Surrogate-model predictions

crystal	space group	case	theory	remark	result
4H-SiC	-	complex of magnesium on the silicon site and substitutional palladium on the carbon sublattice	surrogate HSE06	-	E_B (neutral) 3.25 eV
cubic BN	-	nearest-neighbor pair of a vacant B site and Y replacing a B atom	ML-predicted HSE06	-	reaction energy gain for Y_B(0) + v_B(-1) → Y_B–v_B(-1) 2.41 eV
wurtzite AlN	P63mc	Ag_Al-Na_i pair	ML-estimated HSE06	-	complex binding energy for total charge 0 1.03 eV
rutile TiO2	-	extra Li atom between lattice sites next to the Sc-on-Ti substitution	estimated HSE06	-	binding energy of the neutral pair 3.11 eV
β-Ga2O3	-	Y at a site normally held by Ga and substitutional Ca on the Ga site on neighbouring sites	ML-estimated HSE06	-	Fermi-level-dependent binding energy at mid-gap 0.01 eV
monoclinic ZrO2	-	first-neighbour pair formed by H at an interstitial site and K at a site normally held by Zr	surrogate HSE06	-	binding energy of the 0 complex 0.73 eV
2H-MoS2	-	first-neighbour pair formed by an interstitial Cl atom and substitutional Ge on the Mo site	ML-HSE06	shallow levels aren't counted	position of the 0/-1 level above the VBM 0.26 eV
2H-WS2	P63/mmc	Cd_W-F_i pair	ML-HSE06	-	binding energy (positive if they attract) (Cd_W(-2) + F_i(-1) → Cd_W–F_i(-3)) -0.68 eV
wurtzite GaN	-	C on Ga's site next to Re on Ga's site	estimated HSE06	-	energy lowering upon pairing, C_Ga(+1) + Re_Ga(+2) → C_Ga–Re_Ga(+3) 0.07 eV
Cu2O	-	interstitial Ge atom [+4], cuprite	ML-predicted r2SCAN	-	migration energy 0.83 eV
α-Al2O3	-	one Mn atom in an interstitial position paired with Sn at a site normally held by Al at nearest-neighbour distance	estimated HSE06	shallow levels aren't counted	location of ε(-1/-2) above the valence band edge 7.53 eV
bixbyite Y2O3	-	Mg on Y's site next to interstitial Ni	ML-HSE06	shallow levels aren't counted	0/-1 charge-state transition energy above the VBM 3.55 eV
ZrSiO4	I41/amd	interstitial Mn next to a N_i interstitial	ML-HSE06	-	binding energy of the complex formed via Mn_i(+1) + N_i(-1) → Mn_i–N_i(0) 1.79 eV
tetragonal SrTiO3	-	Mg_Ti-Cl_i complex	ML-predicted HSE06	shallow levels aren't counted	-1/-2 charge-state transition energy above the VBM 1.78 eV
baddeleyite-type HfO2	-	Lu on Hf's site next to Mg on Hf's site	surrogate HSE06	-	fixed-charge binding energy for Lu_Hf(-1) + Mg_Hf(+1) → Lu_Hf–Mg_Hf(0) 0.74 eV
crystalline InGaZnO4, with Ga and Zn ordered in rows	-	complex of N at an O site and Ta replacing a Zn atom	surrogate HSE06	shallow levels aren't counted	+2/+1 transition level relative to the CBM (downward) 0.08 eV